ML estimates for materials that may not exist (not simulated directly):

ML-r²SCAN run on triclinic Sr₂ZnGeO₂S₂ (P1̄) finished: predicted least direct gap slope with log volume = 0.1 eV
ML-r²SCAN run on rhombohedral MgZnScAlSe₅ (R3m) finished: hole polaron binding = 50 meV
ML-r2SCAN+U shifted to the HSE06 gap run on K2SeO3 (C2/c) finished: refractive index at 589 nm = 1.7
ML-r2SCAN+rVV10 run on rhombohedral Sc₄Te₂S (R3̄m) finished: unscreened plasma energy of free electrons = 1.9 eV